Approximate values from a learned model for materials that may not exist (not simulated directly)

Calculations on amorphous Ti54La37Ge9 oxide with ML-r2SCAN (remark: a learned potential made the glass) yield a static dielectric constant of 23.5.

Calculations on amorphous Si–Na–Al–Y–O (26.9 at.% Si, 5.5 at.% Na, 2.6 at.% Al, 1.8 at.% Y and 63.2 at.% O) with ML-r2SCAN (remark: a learned potential made the glass) yield a static dielectric constant of 5.25.

With ML-r2SCAN, we obtain for amorphous Si–Hf–O–N (29.7 at.% Si, 8.9 at.% Hf, 30.1 at.% O and 31.3 at.% N) (remark: a learned potential made the glass) a static dielectric constant of 9.3.

Calculations on amorphous Sn–Zr–O (24.7 at.% Sn, 8.7 at.% Zr and 66.7 at.% O) with ML-r2SCAN (remark: a learned potential made the glass) yield a static dielectric constant of 16.2.